1. Pr3Zr2V3O16 (I41/amd): ML-HSE06 with spin-orbit coupling where it matters, over all directions CBM effective mass 1.4 m0
2. Be2BPN4 (Pmn21): ML-r2SCAN+rVV10 CBM effective mass 0.6 m0
3. LiYTe2 (Pmmn): ML-r2SCAN+rVV10 CBM effective mass 0.4 m0
4. Si4CN4 (Pna21): ML-DFT (r2SCAN) CBM effective mass 0.6 m0
5. TlCd2SbO6 (R3): ML-DFT (r2SCAN) CBM effective mass 0.17 m0
6. Y7AlW8O32 (Fmmm): ML-r2SCAN+U CBM effective mass 2.3 m0
7. TaTiO5 (C2/c): ML-r2SCAN+U CBM effective mass 2.3 m0
8. LuKTe2 (P-3m1): ML-r2SCAN+rVV10 CBM effective mass 0.5 m0
9. CsMgGa2B3F16 (P21/c): ML-DFT (r2SCAN) CBM effective mass 1.6 m0
10. Al7RuW12O48 (P1): ML-r2SCAN+U CBM effective mass 24 m0
11. LiBi(CO3)2 (R-3): ML-r2SCAN, without spin-orbit coupling, over all directions CBM effective mass 1.4 m0
12. Sr2ZnGaF9 (Pnma): ML-DFT (r2SCAN) CBM effective mass 0.6 m0
13. CdSb2Se2S2 (C2/m): ML-DFT (r2SCAN) CBM effective mass 0.3 m0
14. KNaIn2Cl8 (I-4): ML-r2SCAN+rVV10 CBM effective mass 0.6 m0
15. Ca5Bi3F (I4/mcm): ML-r2SCAN+rVV10 CBM effective mass 0.3 m0
16. ZrSe3 (Cmcm): ML-r2SCAN+rVV10 CBM effective mass 0.4 m0
17. BaZnH4 (Cmcm): ML-DFT (r2SCAN) CBM effective mass 0.6 m0
18. SrP2ZrO8 (P21/c): ML-DFT (r2SCAN) CBM effective mass 9 m0
19. In3Al8BP12 (P1): ML-DFT (r2SCAN) CBM effective mass 0.5 m0
20. BaSr2Re2HgO10 (Cmmm): ML-r2SCAN+rVV10 CBM effective mass 1.8 m0
21. LiZn4(VO4)3 (Pccn): ML-DFT (r2SCAN) CBM effective mass 7 m0
22. Hg7H7N5O2S (P-1): ML-r2SCAN+rVV10 CBM effective mass 0.4 m0
23. MgSrO2 (P-4m2): ML-DFT (r2SCAN) CBM effective mass 0.4 m0
24. KIn(SeO4)2 (P-1): ML-DFT (r2SCAN) CBM effective mass 0.5 m0